crystal & symmetry & case & theory & remark & result \\
\hline
KVP₂Se₇ & C2 & - & ML-r2SCAN and HSE06 & - & ε_∞ 5.81 \\
two-layer KZr₂H₃O₃ slab & - & - & ML-r2SCAN+rVV10 & this method failed a lab check & ideal work of separation 0.417 J/m² \\
Mg₄Zr₄ZnGa₄ & P6/mmm & - & ML-r2SCAN meta-GGA & without LO-TO splitting & highest phonon wavenumber at q = 0 (without LO–TO splitting) 314 cm^-1 \\
ScHf₃Se₈ & C2/m & (1 1 8̄) slab & ML-r2SCAN+rVV10 & - & work function 5.98 eV \\
Er2Cr2S3O4 & Pca21 & - & ML-r2SCAN meta-GGA & - & r2SCAN-calculated ε_inf 8.8 \\
Sr₁₀Ge₂AsP₃ & P2₁/m & - & ML-r2SCAN meta-GGA & - & formation energy from the elements -1.02 eV per atom \\
ZrCo₃Zn₂ & P3̄m1 & - & ML-r2SCAN+rVV10 & - & shear modulus 66 GPa \\
C14Br11Cl2Ge & P21 & - & ML-r2SCAN+rVV10 & - & hole eff. mass 5.9 m_e \\
film of amorphous Dy₂Si₂O₇ on single-layer MoS₂ & - & - & ML-r2SCAN with hybrid band edges & a learned potential made the glass; this method failed a lab check; 4f levels left out & conduction-band offset (Dy₂Si₂O₇ minus MoS₂) 3.00 eV \\
K2Te2As4Pd3S8 & Cmc21 & - & ML-HSE06 hybrid DFT & - & ε_∞ 6.78 \\
junction between AlAs and Ge₀.₉₃₇₅Si₀.₀₆₂₅ on a (001) GaAs substrate & - & - & ML-HSE06 + SOC & this method failed a lab check & valence-band offset (AlAs minus Si₀.₀₆₂₅Ge₀.₉₃₇₅) -1.20 eV \\
junction between GaP₀.₀₆₂₅As₀.₉₃₇₅ and Ga₀.₆₂₅In₀.₃₇₅P on a (110) GaAs substrate & - & - & ML-HSE06 + SOC & this method failed a lab check & conduction-band offset (In₀.₃₇₅Ga₀.₆₂₅P minus GaAs₀.₉₃₇₅P₀.₀₆₂₅) 0.17 eV \\